ML-r²SCAN predicts that Pd4CoAg5 (P-1, triclinic) has a density of electronic states at ε_F of 0.40 per eV per atom. ML-r²SCAN gives Ca4Al3In6Fe7 (P-62m, hexagonal) a longitudinal sound velocity v_L of 4.5 km s⁻¹. ML-r²SCAN gives RhPt5Ag6 (P2/m, monoclinic) an imaginary part of the interband dielectric function at 1.5 eV of 25. ML-r²SCAN gives RbLiSi2O5 (P21, monoclinic) a phonon contribution to the Helmholtz free energy (T = 1000 K) of -175 meV atom⁻¹. ML-r2SCAN+rVV10 gives a film of Cr(110) on CaMoO4(001) (remark: this method failed a lab check) a Young contact angle θ_Y of 116 deg. ML-r²SCAN gives YCoIn (Pmma, orthorhombic) a density of electronic states at ε_F of 0.52 per eV per atom. ML-r²SCAN gives Cs2KV2BS5O11 (P-1, triclinic) a wavenumber of the most intense infrared band of 986 cm-1. ML-r2SCAN+rVV10 shifted to the HSE06 gap predicts that Si11H14Cl2O (P21, monoclinic) has an ideal solar cell efficiency for a 0.5 μm thick absorber with direct absorption only of 1 %. ML-r2SCAN+rVV10 shifted to the HSE06 gap predicts that Tl2BiKBr6 (R3, rhombohedral) has a long-wavelength refractive index of 2.0. ML-r2SCAN+U gives Gd2Mg3Mn9Fe3W2O33 (P-1, triclinic) a magnetization of 0.34 T. ML-r²SCAN predicts that Rh2BiSb (P21/c, monoclinic) has an imaginary part of the interband dielectric function at 3 eV of 13. ML-r²SCAN predicts that Pa3Ru2Pt4 (P63/mmc, hexagonal) has an imaginary part of the interband dielectric function at 0.5 eV of 72.